Machine-learning estimates, not calculations

formula  method  remark  ideal work of separation [J m⁻²]
Fddd TiSi2(111) on Fm-3m CsH(110)  surrogate r²SCAN+rVV10  this method failed a lab check: work of separation  0.6
ThNi2(0001) (P6/mmm) grown on Ru2Si(100) (Pnma)  surrogate r²SCAN+rVV10  -  5.7
Fm-3m LaS(100) on Pm-3m LiTl(110)  surrogate r²SCAN+rVV10  -  0.9
Pmmn Cu3Al(100) on P63/mmc Be(0001)  surrogate r²SCAN+rVV10  -  3